compound	symmetry	case	theory	remark	result
trigonal AmH2Br	P-3m1, No. 164	-	ML-r²SCAN+rVV10	-	distance to the next conduction band 0.70 eV
monoclinic BiAg5S5	C2/m, No. 12	-	ML-r²SCAN+rVV10	-	absorption of a small sphere in water (700 to 1350 nm) 13.8 μm²/μm³
Rb2PtC2(10-10) (P-3m1) covered by Ti2C(111) (Fd-3m)	-	-	ML-r²SCAN+rVV10	-	shortest distance across 2.58 Å
La3Ag3Sb4	I-43d	-	ML-r²SCAN + SOC	-	conduction spin splitting 0.1 meV
Fm-3m LaMg3(111) on I41md TaAs(001)	-	-	ML-r²SCAN+rVV10	-	contact potential -1.26 eV
orthorhombic Mg2Zn3Ba	Cmcm, No. 63	-	ML-r²SCAN+rVV10	-	Young's modulus 59 GPa
GaP(111)B (F-43m) covered by HoTe(100) (Fm-3m), lattice match 2	-	-	ML-r²SCAN+rVV10	-	shortest distance across 2.66 Å
orthorhombic GaRh9La2	Cmmm, No. 65	-	ML-r2SCAN	-	resistivity times mean free path along best axis 9.6 ×10⁻¹⁶ Ω m²
MgZnO2	R-3m	Tm on Zn's site	ML-r²SCAN with HSE06 band edges	further charges may be stable; 4f levels left out	transition level below conduction band (+1/0) 0.00 eV
NiPd4Pt	C2/m	-	ML-r2SCAN	-	elastic constant (C44) 78.0 GPa
CB4LiP3	P21/c	-	ML-r²SCAN+rVV10	-	vibrational free energy (100 K) 99.7 meV/atom
tetragonal ZnMgS2	P-4m2, No. 115	-	ML-r2SCAN	-	largest harvesting figure 0.97 GPa